AgBO₂ [Cc], Ge(B) center / ML-HSE06 (remark: further charges may be stable) / ε(1+/0) − E_v: 0.72 eV
Ga8CoSn2Au [P1] / ML-r2SCAN, from the Fermi surface / average plasma frequency ω_p: 4.40 eV
GdSc6Ta7Mo6W [R-3m] / ML-r2SCAN / predicted bandgap: 0.00 eV
InAs/Cd₀.₈₁₂₅Mg₀.₁₈₇₅S₀.₈₁₂₅Te₀.₁₈₇₅, strained to In₀.₄₆Al₀.₅₄As (001) / ML-HSE06 with spin–orbit coupling (remark: this method failed a lab check) / conduction band discontinuity ΔE_c (positive if higher in Cd₀.₈₁₂₅Mg₀.₁₈₇₅S₀.₈₁₂₅Te₀.₁₈₇₅): 0.44 eV
NiAg₅ [Cm] / ML-r2SCAN / predicted bandgap: 0.00 eV
Ta6Cr2P3SeO3 [R3m] / ML-r2SCAN+rVV10 (remark: without LO-TO splitting) / top zone-centre optical mode: 576 1/cm
SrLaZr2BeF15 [P-1] / ML-r2SCAN / electronic part of the relative permittivity at the r²SCAN level: 2.31
ZnₓMg₁₋ₓS (x = 0.0625)/Al₀.₅₆₂₅Ga₀.₄₃₇₅As₀.₈₇₅P₀.₁₂₅, strained to GaAs (110) / ML-HSE06 with spin–orbit coupling (remark: this method failed a lab check) / conduction band discontinuity ΔE_c (positive if higher in Al₀.₅₆₂₅Ga₀.₄₃₇₅As₀.₈₇₅P₀.₁₂₅): -0.06 eV
(110)-oriented C₁₅H₇F₃N₂OS surface [P-1], from the bulk band edges / ML-r2SCAN / ionization potential: 5.75 eV
Sr₃B₂S₆ [C2/m], Srᵢ migration, ion charge: 2, path: the easiest / ML-HSE06 on a learned potential's paths / E_m: 0.69 eV
KMnO₄ [P2₁/c] / ML-r2SCAN / CBM effective mass: 9.7 m₀
(110)-oriented SrZnSnIrSbSe₈ surface [P2₁2₁2₁] / an ML model of the study of adsorption in HSE06 (starting from r2SCAN's structures) / energy of adsorption of OH from the Heyd–Scuseria–Ernzerhof (HSE06) functional: 0.15 eV